| crystal | space group | system | theory | remark | result |
|---|---|---|---|---|---|
| Sr0.5Pb0.5Sn0.75Ti0.25O3/LaScO3 on SrZr0.5Ti0.5O3(001) | - | - | an ML model of a dielectric-dependent hybrid+SOC | this method failed a lab check | valence band step from LaScO$_{3}$ to Sr$_{0.5}$Pb$_{0.5}$Sn$_{0.75}$Ti$_{0.25}$O$_{3}$ 0.62 eV |
| AlSbO$_{4}$ (aluminum antimonate) | P$\bar{4}$2$_{1}$m | carbon incorporated on the aluminum sublattice | an ML model of the study of a defect (r2SCAN+rVV10, against HSE06's band edges, with one trapped carrier's self-interaction removed) | further charges may be stable | ΔH$_{f}$ of the defect at E$_{F}$ = E$_{VBM}$ + E$_{g}$/2 in its most favorable growth limit 2.21 eV |
| CdZn3Se4 | C2 | Se vacancy | ML-DFT-HSE06 | further charges may be stable | (−/0) defect level above the top of the valence band 2.19 eV |
| InGa$_{2}$FeO$_{6}$ | Pmm2 | temperature: 300 | ML-DFT-r2SCAN | - | r2SCAN-BTE orientationally averaged lattice thermal conductivity at 300 K in the isotopically pure limit 10.3 W/mK |
| Al$_{20.3}$Si$_{14.7}$Mg$_{2.6}$O$_{62.4}$ glass | - | - | ML-r2SCAN+rVV10 | a learned potential made the glass | mass density (ρ) 2.75 g/cc |
| Ho$_{6}$Zn$_{2}$Sb$_{5}$As$_{5}$ | Amm2 | - | ML-DFT-r2SCAN | - | Drude plasma energy ħΩ_p 4.03 eV |
| amorphous Zn45Sn27Nb20In8 oxide | - | - | ML-DFT-r2SCAN | a learned potential made the glass | static k value 16.8 |
| amorphous Ta76Te24 oxide | - | - | ML-r2SCAN+rVV10 | a learned potential made the glass | Young modulus 80 GPa |
| amorphous Sn59Sb31Ga10 oxide | - | - | ML-r2SCAN+rVV10 | a learned potential made the glass | formation energy per atom -1.69 eV per atom |
| Sr3V on amorphous ZrO2 | - | - | ML-DFT-r2SCAN | a learned potential made the glass | unrelaxed W$_{sep}$ 3.26 J/m² |
| SiGe(110) contacted by Ru$_{2}$P | - | - | ML-DFT-r2SCAN | - | γ$_{int}$ 0.30 J/m² |
| interface of In$_{0.5}$Al$_{0.3125}$Ga$_{0.1875}$As with In$_{0.0625}$Al$_{0.9375}$As$_{0.625}$Sb$_{0.375}$ on a (001) GaAs$_{0.0625}$Sb$_{0.9375}$ substrate | - | - | ML-HSE06+SOC | this method failed a lab check | valence band step from In$_{0.0625}$Al$_{0.9375}$As$_{0.625}$Sb$_{0.375}$ to In$_{0.5}$Al$_{0.3125}$Ga$_{0.1875}$As -0.04 eV |
| Pd$_{2}$AlAg$_{4}$ | I4/mmm | - | ML-DFT-r2SCAN | - | formation enthalpy -0.19 eV per atom |
| interface of GaSb with Hg$_{0.25}$Zn$_{0.75}$S$_{0.125}$Se$_{0.875}$ on a (001) InP substrate | - | - | ML-HSE06+SOC | this method failed a lab check | valence band step from Hg$_{0.25}$Zn$_{0.75}$S$_{0.125}$Se$_{0.875}$ to GaSb 1.41 eV |
| Mo$_{3}$Sb on ZrO$_{2}$ | - | - | ML-DFT-r2SCAN | a learned potential made the glass; this method failed a lab check | effective work function 4.21 eV |
| K2LaNi3O7 | Pmmm | - | ML-r2SCAN, quasi-harmonic to first order | - | direction-averaged linear expansion coefficient α$_{L}$(300 K) computed with the r2SCAN functional 13.1 ppm/°C |
| Ni$_{3}$Ga$_{2}$Co | P2$_{1}$2$_{1}$2$_{1}$ | - | ML-DFT-r2SCAN | - | formation enthalpy -0.25 eV per atom |
| 1L-PtSe$_{2}$ in contact with MoSi$_{2}$(110) | - | - | ML-r2SCAN+rVV10 | - | unrelaxed work of adhesion 1.13 J/m² |
| Ba$_{3}$Mg$_{2}$V$_{4}$Zn$_{4}$Co$_{8}$ | P1 | - | ML-DFT-r2SCAN | - | shear modulus G 26.4 GPa |
| PaOSeCl | R3m | at a temperature of 300 K | ML-DFT-r2SCAN | - | lattice thermal conductivity κ$_{l}$ in the absence of isotopic disorder 5.1 W/mK |
| GdTi7Ge4O20 | P-1 | - | ML-r2SCAN+U | - | estimated bandgap energy 1.23 eV |
| interface of β-LuScO$_{3}$ with β-(Al$_{0.75}$In$_{0.25}$)$_{2}$O$_{3}$ on a ($\bar{2}$01) β-In$_{0.25}$Ga$_{1.75}$O$_{3}$ substrate | - | - | an ML model of a dielectric-dependent hybrid+SOC | this method failed a lab check | conduction band step from β-LuScO$_{3}$ to β-Al$_{1.5}$In$_{0.5}$O$_{3}$ -1.00 eV |
| Rb$_{4}$Cd$_{3}$Co$_{9}$Te$_{2}$S$_{20}$ | Pc | sulfur vacancy defect, in the growth environment that most promotes this defect | ML-r2SCAN+rVV10 with HSE06 band edges | further charges may be stable | defect formation enthalpy with the Fermi energy at midgap 0.91 eV |
| Na$_{4}$CrIr$_{3}$S$_{8}$ (10$\bar{1}$1) surface | R$\bar{3}$m | from the bulk band edges | ML-DFT-r2SCAN | - | ionization energy 4.33 eV |